Machine-learning estimates, not calculations

| Compound | Space group | Case | Method | Remark | Result |
|---|---|---|---|---|---|
| diamond-cubic Ge | - | one O atom in an interstitial position paired with one N atom in an interstitial position at nearest-neighbour distance | ML-estimated HSE06 | shallow levels aren't counted | transition level above valence band (+1/0) 0.61 eV |
| bromellite (BeO) | - | Sc on Be's site next to interstitial Cu | ML-predicted HSE06 | - | neutral binding energy 3.32 eV |
| alpha-quartz SiO2 | P3221 | nearest-neighbor pair of selenium replacing an oxygen atom and phosphorus substituting for silicon | estimated HSE06 | shallow levels aren't counted | transition level above valence band (+1/-1) 5.51 eV |
| HfO2 | Pca21 | first-neighbour pair formed by substitutional Se on the O site and a single O interstitial | surrogate HSE06 | shallow levels aren't counted | transition level above valence band (+2/0) 2.13 eV |
| zinc-blende GaSb | - | interstitial Ca atom in the +2 charge state | surrogate r2SCAN | - | hopping barrier for long-range diffusion 1.28 eV |
| zinc-blende GaAs | - | complex of Ca on the Ga site and Zn substituting for Ga | ML-estimated HSE06 | - | binding energy evaluated at mid-gap -0.29 eV |
| wurtzite GaN | P63mc | Ca_Ga-Mo_Ga pair | ML-estimated HSE06 | - | binding energy evaluated at the valence band's top 1.02 eV |
| α-Al2O3 | - | W(i) carrying total charge +6 | surrogate HSE06 | - | migration barrier 4.99 eV |
| Hf0.5Zr0.5O2 in hafnia's polar orthorhombic form, with Hf and Zr in alternate (001) planes | - | nearest-neighbour configuration of the Hf vacancy and K on the Hf sublattice | ML-predicted HSE06 | - | binding energy (positive if they attract) (K_Hf(-1) + v_Hf(-1) → K_Hf–v_Hf(-2)) 1.93 eV |
| wurtzite ZnO | P63mc | silicon atom occupying an oxygen site beside germanium substituting for zinc | ML-predicted HSE06 | - | complex binding energy for total charge +4 -0.94 eV |
| rock-salt MgO | - | N_O-Y_Mg complex | ML-predicted HSE06 | - | complex binding energy with E_F at mid-gap 0.8 eV |
| c-In2O3 | - | S_O-C_i complex | estimated HSE06 | - | complex binding energy for total charge +4 0.22 eV |
| β-Ga2O3 | - | nearest-neighbor pair of a Ga atom at an interstitial site and Nb in place of one Ga atom | ML-HSE06 | - | binding energy with pair and constituents neutral 0.68 eV |
| rhombohedral perovskite LaAlO3 | - | nearest-neighbor pair of a copper interstitial and phosphorus at an oxygen site | ML-predicted HSE06 | shallow levels aren't counted | +6/+5 charge-state transition energy above the VBM 1.07 eV |
| litharge-type SnO | - | Li_Sn substitutional defect and the Sc_Sn substitutional defect side by side | estimated HSE06 | shallow levels aren't counted | 0/-2 thermodynamic level (from VBM) 0.55 eV |
| molybdenite (MoS2) | P63/mmc | first-neighbour pair formed by a single N atom replacing S and Mg at a site normally held by Mo | ML-predicted HSE06 | shallow levels aren't counted | transition level below conduction band (-1/-2) 0.59 eV |
| 4H-SiC | P63mc | Cl-on-C substitution next to K at an interstitial site | ML-predicted HSE06 | - | charge-conserving binding energy for Cl_C(-1) + K_i(+1) → Cl_C–K_i(0) 1.13 eV |
| baddeleyite (ZrO2) | - | Nb_Zr-Sn_Zr complex | ML-predicted HSE06 | shallow levels aren't counted | transition level above valence band (+1/0) 3.86 eV |
| CdTe | F-43m | Mn atom at an interstitial site [0], zinc-blende | ML-r2SCAN | - | hopping barrier for long-range diffusion 0.41 eV |
| CaF2 | Fm-3m | Ta migration by the vacancy mechanism, fluorite-type, on Ca's site, paired with a vacancy of Ca, charge +1 | ML-estimated r2SCAN | - | migration barrier 3.1 eV |
| wurtzite AlN | - | Ba on the Al sublattice and Mg on the Al sublattice on neighbouring sites | ML-predicted HSE06 | - | complex binding energy, Ba_Al(+1) + Mg_Al(0) → Ba_Al–Mg_Al(+1) 0.83 eV |
| diamond cubic Si | Fd-3m | Cr at an interstitial site with one Te atom in place of a host Si atom as its nearest neighbour | surrogate HSE06 | - | pair binding energy (Te_Si(0) + Cr_i(0) → Te_Si–Cr_i(0)) 0.75 eV |
| GeO2 | - | diffusing Ag interstitials in the +2 charge state, α-quartz | ML-r2SCAN | - | migration energy 0.26 eV |
| C | Fd-3m | single In atom replacing C with substitutional O on the C site as its nearest neighbour | ML-estimated HSE06 | shallow levels aren't counted | position of the -1/-2 level above the VBM 4.83 eV |